Estimates from a network trained on simulations for possibly hypothetical materials:

crystal, space group, functional, birefringence at 589 nm
zircon-type LaPO₄, -, ML-r²SCAN shifted to the HSE06 gap, 0.067
triclinic V₉Bi₅P₆O₄₅, P1, ML-r²SCAN shifted to the HSE06 gap, 0.074
triclinic C₁₁H₁₃OB₄I, P1, ML-r²SCAN+rVV10 shifted to the HSE06 gap, 0.29
K2As2Se5F2, C2/c, ML-r²SCAN shifted to the HSE06 gap, 0.67
monoclinic CuAsOSe, P2₁, ML-r²SCAN shifted to the HSE06 gap, 0.56
rhombohedral NaAsSeS, R3m, ML-r²SCAN shifted to the HSE06 gap + SOC, 1.28
monoclinic NaAlSi₂O₆, C2/c, ML-r²SCAN shifted to the HSE06 gap, 0.0136
Ba2Lu(AlO3)2Cl, P21/m, ML-r²SCAN shifted to the HSE06 gap, 0.0156
ThMg3SiGeS8, P21, ML-r²SCAN+rVV10 shifted to the HSE06 gap, 0.081
Sr9Fe6Mo4W2O36, C2, ML-r²SCAN+U shifted to the HSE06 gap, 0.032
trigonal Cs₂Sr₄Te₅, P3̄m1, ML-r²SCAN+rVV10 shifted to the HSE06 gap, 0.0222
tetragonal Na₂NbF₆, P4₂/mnm, ML-r²SCAN shifted to the HSE06 gap, 0.0129
Li4GdSbO6, C2, ML-r²SCAN shifted to the HSE06 gap, 0.042
K3Rh3NpSe8, P-1, ML-r²SCAN shifted to the HSE06 gap, 0.88
C18H22NiN4O16, P-1, ML-r²SCAN+rVV10 shifted to the HSE06 gap, 0.43
orthorhombic Ac₂In₄O₉, Pbam, ML-r²SCAN shifted to the HSE06 gap, 0.0246